Predictions of a model fitted to DFT for real and hypothetical materials (not first-principles results)

ML-r2SCAN on a learned potential's paths run on magnesium nitride MgN2 (space group C2/c), magnesium hopping between interstitial positions, ion charge: 2, path: the easiest finished: migration barrier = 0.50 eV